Neural-network predictions for possibly hypothetical materials (not simulated directly).

Compound & Functional & Remark & Static relative permittivity \\
\hline
glassy Ta$_{2}$O$_{5}$-HfO$_{2}$-SiO$_{2}$ (24.4 mol% HfO$_{2}$ and 22.9 mol% SiO$_{2}$, balance Ta$_{2}$O$_{5}$) & ML-DFT-r2SCAN & a learned potential made the glass & 14.9 \\
glassy Sb$_{48}$Se$_{23}$Te$_{21}$In$_{8}$ & ML-DFT-r2SCAN & a learned potential made the glass & 40.9 \\
glassy Sn$_{67}$Ge$_{30}$Se$_{3}$ & ML-DFT-r2SCAN & a learned potential made the glass & 27.5 \\
glassy Te$_{56}$Ga$_{22}$Ge$_{22}$ & ML-DFT-r2SCAN & a learned potential made the glass & 20.0 \\
glassy Se$_{62}$Ge$_{30}$Te$_{8}$ & ML-DFT-r2SCAN & a learned potential made the glass & 9.2 \\
glassy Si$_{0.68}$H$_{0.23}$N$_{0.09}$ (2.330 g/cm3) & ML-DFT-r2SCAN & a learned potential made the glass & 14.3 \\
glassy Te$_{0.63}$Si$_{0.37}$O$_{2}$ & ML-DFT-r2SCAN & a learned potential made the glass & 13.1 \\
glassy TiO$_{2}$-HfO$_{2}$-SrO (25 mol% HfO$_{2}$ and 10 mol% SrO, balance TiO$_{2}$) & ML-DFT-r2SCAN & a learned potential made the glass & 24.5 \\
glassy P$_{2}$O$_{5}$-doped HfO$_{2}$ (8.7 mol% P$_{2}$O$_{5}$) & ML-DFT-r2SCAN & a learned potential made the glass & 15.3 \\
glassy Y$_{2}$O$_{3}$-Li$_{2}$O-Ta$_{2}$O$_{5}$ (27 mol% Li$_{2}$O and 23 mol% Ta$_{2}$O$_{5}$, balance Y$_{2}$O$_{3}$) & ML-DFT-r2SCAN & a learned potential made the glass & 17.8 \\
glassy BaO-In$_{2}$O$_{3}$-Ga$_{2}$O$_{3}$ (21.4 mol% In$_{2}$O$_{3}$ and 16.6 mol% Ga$_{2}$O$_{3}$, balance BaO) & ML-DFT-r2SCAN & a learned potential made the glass & 14.4 \\
amorphous Ti68S32 oxide & ML-DFT-r2SCAN & a learned potential made the glass & 17.7 \\
glassy Nb$_{2}$O$_{5}$-GeO$_{2}$ (39.9 mol% Nb$_{2}$O$_{5}$, balance GeO$_{2}$) & ML-DFT-r2SCAN & a learned potential made the glass & 12.7 \\
amorphous Sn71As17Zn12 oxide & ML-DFT-r2SCAN & a learned potential made the glass & 13.9 \\
glassy Si$_{0.74}$B$_{0.17}$H$_{0.09}$ (2.191 g/cm3) & ML-DFT-r2SCAN & a learned potential made the glass & 17.2 \\
amorphous Al40Y37Si23 oxide & ML-DFT-r2SCAN & a learned potential made the glass & 10.8 \\
glassy Te$_{38}$Ge$_{27}$S$_{20}$Se$_{15}$ & ML-DFT-r2SCAN & a learned potential made the glass & 14.2 \\
glassy Si$_{0.36}$C$_{0.48}$N$_{0.16}$ (2.800 g/cm3) & ML-DFT-r2SCAN & a learned potential made the glass & 12.2 \\
glassy Al$_{2}$O$_{3}$-CaO-SiO$_{2}$ (27.4 mol% Al$_{2}$O$_{3}$ and 20.4 mol% SiO$_{2}$, balance CaO) & ML-DFT-r2SCAN & a learned potential made the glass & 9.4 \\
glassy Se$_{49}$Sb$_{41}$As$_{10}$ & ML-DFT-r2SCAN & a learned potential made the glass & 27.3 \\
amorphous C58Ge42 oxide & ML-DFT-r2SCAN & a learned potential made the glass & 5.00 \\
amorphous Si42B32Al26 oxide & ML-DFT-r2SCAN & a learned potential made the glass & 4.36 \\
glassy SnO$_{2}$-In$_{2}$O$_{3}$-Ga$_{2}$O$_{3}$-ZnO (17.2 mol% In$_{2}$O$_{3}$, 10.2 mol% Ga$_{2}$O$_{3}$ and 8.9 mol% ZnO, balance SnO$_{2}$) & ML-DFT-r2SCAN & a learned potential made the glass & 14.7 \\
glassy ZrO$_{2}$-Al$_{2}$O$_{3}$-HfO$_{2}$ (19.9 mol% HfO$_{2}$ and 17 mol% Al$_{2}$O$_{3}$, balance ZrO$_{2}$) & ML-DFT-r2SCAN & a learned potential made the glass & 18.9 \\